crystal	symmetry	system	theory	remark	IP [eV]
CsYO(CO3)	P-62m	(10-10) surface	ML-r2SCAN+rVV10	-	4.9
CoBaIO₆	#149	(0001)-oriented surface	ML-r2SCAN	-	3.0
ReO₂(OH)	#2	(001)-oriented surface	ML-r2SCAN+D4	-	7.2
SiS₆	#2	(001)-oriented surface	ML-r2SCAN+rVV10	-	6.2
ScSbTe₃	#62	(001)-oriented surface	ML-r2SCAN+D4	-	5.2
thortveitite-type Lu₂Si₂O₇	-	(110)-oriented surface	ML-r2SCAN	-	6.9
BaLaGaTiO₆	#99	(110)-oriented surface	ML-r2SCAN	-	6.0
Y₆WO₁₂	#148	(0001)-oriented surface	ML-r2SCAN	-	6.2
Rb3As	P63/mmc	(0001) surface	ML-r2SCAN+rVV10	-	1.9
Y₃InSe₆	#58	(101)-oriented surface	ML-r2SCAN	-	5.4
LaHoHf₂Sb₂O₁₂	#149	(21̄1̄2)-oriented surface	ML-r2SCAN	4f levels left out	6.5
SiO₂	#14	(001)-oriented surface	ML-r2SCAN	-	7.9
HgTeS3	P31	(10-11) surface	ML-r2SCAN	-	5.8
K₂NdP₅O₁₅	#9	(110)-oriented surface	ML-r2SCAN	4f levels left out	6.4
Cs₂MgTiO₅	#114	(001)-oriented surface	ML-r2SCAN+rVV10	-	3.4
CdTiS₃	#62	(100)-oriented surface	ML-r2SCAN	-	6.2